About these data: all values are estimated by a machine-learned model of the named method and are neither calculated nor measured. Some random noise has been added.

According to ML-estimated r²SCAN, the interfacial work of separation for Bi (0001) on AlN (10-10) with C impurities at 3.7e14 cm⁻² trapped beneath the film (remark: not checked against measurements) equals 0.5 J/m².
If you need the work of separation after relaxation for NiAl (110) on ReB2 (10-10) with a sheet density of 6.9e14 F atoms per cm² between them (remark: this method has passed no lab check, and failed one on pairs that react), ML-estimated r2SCAN+rVV10 gives about 1.4 J/m².
What does ML-estimated r2SCAN+rVV10 give for the work of separation of Tl (0001)/V-terminated VB2 (0001) with H at 1.14 monolayer coverage between film and substrate (remark: this method has passed no lab check, and failed one on pairs that react)? 1.0 J/m².
At the ML-estimated r²SCAN level, the impurity-modified work of separation for the Mo (110)/Pd2Si (10-11) junction incorporating H at a dose of 1.2e15 cm^-2 (remark: not checked against measurements) is about 1.29 J/m².
Note that the ML-estimated r2SCAN+rVV10 relaxed film-substrate work of separation for an overlayer of Ru (0001) on IrSi (011) with an amount of N equivalent to 0.58 ML at the buried interface (remark: this method has passed no lab check, and failed one on pairs that react) is 2.31 J/m².
The work of separation for an interface holding S at a coverage of 1.44 ML between Pb (001) and WO2 (111) (remark: this method has passed no lab check, and failed one on pairs that react), according to ML-estimated r2SCAN+rVV10, is about 0.9 J/m².
The value we adopt for the ML-estimated r2SCAN+rVV10 separation energy per unit area (after relaxation, impurity kept on the side that minimizes the energy) of the Ga (010)/corundum-structured Al2O3 (01-12) stack with Al at a coverage of 0.57 ML between the layers (remark: this method failed a lab check: a work of adhesion's change between two substrates) is about 1.20 J/m².
Based on ML-estimated r2SCAN+rVV10, the interfacial work of separation (both surfaces relaxed, impurity retained by the one that binds it more strongly) for the Cu (111)-on-YF3 (010) interface carrying 0.30 ML of N (remark: this method failed a lab check: a work of adhesion's change between two substrates) is estimated at 0.6 J/m².
The entry for an interface holding 9.6e14 Cl atoms per square centimetre between Cd (0001) and B-terminated ZrB2 (0001) (remark: not checked against measurements) records the ML-estimated r²SCAN relaxed separation work as 0.1 J/m².
The relaxed work of separation (cost per unit area of detaching the film, with the impurity on the more favourable face) that ML-estimated r²SCAN assigns to the Co (0001)/Mo2C (101) stack with a sheet density of 7.1e14 C atoms per cm² between the layers (remark: not checked against measurements) is 3.7 J/m².
Estimated relaxed work of separation (cost per unit area of detaching the film, with the impurity on the more favourable face) for Sn (100) in contact with TaSi2 (10-11) across an interface containing a sheet density of 1.1e15 Ti atoms per cm² (remark: this method has passed no lab check, and failed one on pairs that react) (ML-estimated r2SCAN+rVV10): 3.4 J/m².
We consider Mo (110) in contact with TiO2-terminated SrTiO3 (001) across an interface containing Ti at a dose of 1.2e15 cm^-2 (remark: not checked against measurements), for which the ML-estimated r²SCAN work of separation (relaxed, with the impurity staying on whichever surface gives the lower energy) is 2.91 J/m².
We consider a layer of Re (0001) on a substrate of rutile-structured TiO2 (101) with 1.3e15 atoms/cm² of N sandwiched between them (remark: this method failed a lab check: a work of adhesion's change between two substrates), for which the ML-estimated r2SCAN+rVV10 relaxed work of separation (impurity left on the energetically preferred surface) is about 0.6 J/m².
